cubic Cs2LiYF6 (Fm-3m)
functional: ML-r2SCAN+rVV10
remark: without LO-TO splitting
highest zone-center phonon frequency: 470 cm⁻¹

orthorhombic Zr11Ge3Mo2O32 (C222), Zr vacancy defect
functional: ML-hybrid DFT (HSE06)
remark: further charges may be stable
transition level above valence band (+1/0): 0.84 eV

Mg6Sb3P (Ia-3)
functional: ML-r2SCAN+rVV10
mean electron effective mass: 0.32 electron masses

cubic MnPt12Ag3 (Im-3m)
functional: ML-DFT (r2SCAN)
shear modulus: 70 GPa